Rough figures, taken from calculations and perturbed at random

## monoclinic HfO2, Sn on the Hf site paired with Sr substituting for Hf
approximate HSE06 results
remark: some electrons of Sn_Hf–Sr_Hf(-4) may be the host's own
ε(-2/-4) above the valence band maximum: 5.29 eV

## quartz (SiO2) (P3221), Al on Si's site next to interstitial K
approximate HSE06 results
remark: the host may rearrange around Al_Si–K_i(-2); some electrons of Al_Si–K_i(-2) may be the host's own
thermodynamic 0/-2 level above the valence band: 6.84 eV

## wurtzite GaN (P63mc), Mg-on-Ga substitution next to the C_N substitutional defect
approximate HSE06 results
remark: the host may rearrange around C_N(+3)
fixed-charge binding energy for C_N(+3) + Mg_Ga(-1) → C_N–Mg_Ga(+2): 2.64 eV

## α-Al2O3, Ca_Al-Si_Al pair
approximate HSE06 results
equilibrium binding energy at mid-gap: 0.77 eV

## zinc-blende InP (F-43m), Cd_In-P_In pair
approximate HSE06 results
complex binding energy for total charge 0: 0.35 eV

## Hf0.5Zr0.5O2 in hafnia's polar orthorhombic form, with Hf and Zr in alternate (001) planes, complex of the Sc_Hf substitutional defect and the F-on-O substitution at nearest-neighbour separation
approximate HSE06 results
+1/0 level below the conduction band minimum: 5.02 eV

## m-ZrO2, complex of substitutional Mg on the Zr sublattice and Y on the Zr site
approximate HSE06 results
thermodynamic charge transition level (-1/-3) from the valence band: 1.58 eV

## diamond cubic Si (Fd-3m), Au in place of one Si atom paired with C at a Si site
approximate HSE06 results
transition level above valence band (+1/0): -0.02 eV